AcPdTeO$_{6}$ [P$\bar{3}$1c] was studied in ML-r2SCAN+rVV10, quasi-harmonic to first order, where its r²SCAN orientation-averaged coefficient of linear thermal expansion at 300 K equals 4.6 10⁻⁶/K.
Tl$_{2}$CaO$_{2}$ [P$\bar{3}$m1] was studied in ML-r2SCAN, quasi-harmonic to first order, where its r²SCAN orientation-averaged coefficient of linear thermal expansion at 300 K equals 19.8 10⁻⁶/K.
CaMg2N2 [I4/mcm] was studied in ML-r2SCAN, quasi-harmonic to first order, where its r²SCAN orientation-averaged coefficient of linear thermal expansion at 300 K equals 12.0 10⁻⁶/K.
Within ML-DFT (r2SCAN), MgLaBi [F$\bar{4}$3m] is found to have an α$_{V}$/3 at 300 K of 14.9 10⁻⁶/K.
LaSiSb [Cmcm] was studied in ML-r2SCAN, quasi-harmonic to first order, where its r²SCAN orientation-averaged coefficient of linear thermal expansion at 300 K equals 12.2 10⁻⁶/K.
Ca$_{11}$AlB$_{2}$Pd$_{7}$ [P4/mmm] was studied in ML-r2SCAN, quasi-harmonic to first order, where its r²SCAN orientation-averaged coefficient of linear thermal expansion at 300 K equals 15.6 10⁻⁶/K.
Y$_{2}$BeSiO$_{6}$ [Pbca] was studied in ML-DFT (r2SCAN), where its α$_{V}$/3 at 300 K equals 6.6 10⁻⁶/K.
Ba2In4Ga3Al [P-4m2] was studied in ML-r2SCAN, quasi-harmonic to first order, where its r²SCAN orientation-averaged coefficient of linear thermal expansion at 300 K equals 17.3 10⁻⁶/K.
Within ML-DFT (r2SCAN), W$_{7}$TaC$_{8}$ [Fm$\bar{3}$m] is found to have an α$_{V}$/3 at 300 K of 5.5 10⁻⁶/K.
Within ML-r2SCAN, quasi-harmonic to first order, Mn2SiBe [P4/nmm] is found to have a r²SCAN orientation-averaged coefficient of linear thermal expansion at 300 K of 11.9 10⁻⁶/K.
Within ML-r2SCAN, quasi-harmonic to first order, Ag$_{6}$Al$_{2}$Si [Imm2] is found to have a r²SCAN orientation-averaged coefficient of linear thermal expansion at 300 K of 19.6 10⁻⁶/K.
Within ML-r2SCAN+rVV10, quasi-harmonic to first order, ZnAlPSe [R3m] is found to have a r²SCAN orientation-averaged coefficient of linear thermal expansion at 300 K of 5.4 10⁻⁶/K.